Approximate values from a learned model for materials that may not exist:

Sr$_3$GaP$_3$ (space group No. 64)
functional: ML-r²SCAN+rVV10 shifted to the HSE06 gap
ideal solar cell efficiency for a 0.5 μm thick absorber with direct absorption only: 22.3 %

C$_{46}$H$_{26}$I$_6$ (space group No. 2)
functional: ML-r²SCAN+rVV10 shifted to the HSE06 gap
ideal solar cell efficiency for a 0.5 μm thick absorber with direct absorption only: 7.9 %

Cs$_3$V$_4$Au$_3$Cl$_{24}$ (space group No. 15)
functional: ML-r²SCAN+U+rVV10 shifted to the HSE06 gap
ideal solar cell efficiency for a 0.5 μm thick absorber with direct absorption only: 13.4 %

CaMnO$_2$ (space group No. 59)
functional: ML-r²SCAN+U shifted to the HSE06 gap
ideal solar cell efficiency for a 0.5 μm thick absorber with direct absorption only: 0.0 %